# Surrogate-model predictions for materials that may not exist

Task: estimate the ML model of the study of adsorption in HSE06 (starting from r2SCAN's structures) result for the (001) surface of RhO(PO4) [Pnma].
Answer: H2O adsorption energy (HSE06) -0.99 eV

Q: What does ML-DFT-r2SCAN give for the (100) surface plane of ordered Hf0.25Ti0.75C [Pm-3m, cubic]?
A: The DFT-r2SCAN NH adsorption energy is -0.19 eV.

Task: estimate the ML-RPBE result for the (101) surface plane of OsRh2Pt3 [P4/mmm, tetragonal].
Answer: Ead of N using RPBE -0.48 eV

Q: What does ML-DFT-r2SCAN give for the (011) surface of Dy20Ga9Ge3C4 [P1]?
A: The r²SCAN adsorption energy of S is -3.67 eV.

Q: What does ML-DFT-r2SCAN give for the (10-11) surface plane of Ti3W3Si2 [R32, rhombohedral]?
A: The r²SCAN adsorption energy of H is -1.22 eV.

Task: estimate the ML model of the study of adsorption in HSE06 (starting from r2SCAN's structures) result for the (001) surface plane of CaZrRh [P4/nmm, tetragonal].
Answer: H adsorption energy (HSE06) -0.61 eV

Task: estimate the ML-DFT-r2SCAN result for the (0001) surface of Sc3Ti13V3B12N3 [P-3m1].
Answer: r²SCAN adsorption energy of H -1.36 eV

Q: What does ML-DFT-r2SCAN give for the (010) surface plane of AgMgYSe3 [Cm, monoclinic]?
A: The r²SCAN adsorption energy of N is 1.60 eV.

Q: What does ML-RPBE give for the (110) surface plane of Ni2PtSn [P4/mmm, tetragonal]?
A: The adsorption energy of OH calculated with the RPBE functional is 0.06 eV.

Task: estimate the ML model of the study of adsorption in HSE06+D4 (starting from r2SCAN's structures) result for the (11-20) surface plane of YSbSe3 [R3m, rhombohedral].
Answer: HSE06-D4 adsorption energy of OH -0.29 eV

Q: What does ML-DFT-r2SCAN give for the (010) surface of K2CsCr2ZrSe8 [C2/m]?
A: The DFT-r2SCAN OH adsorption energy is 0.23 eV.

Q: What does an ML model of the study of adsorption in HSE06 (starting from r2SCAN's structures) give for the (0001) surface plane of Hf2Nb3Hg2C4 [P6_3/mmc, hexagonal]?
A: The O adsorption energy (HSE06) is 2.08 eV.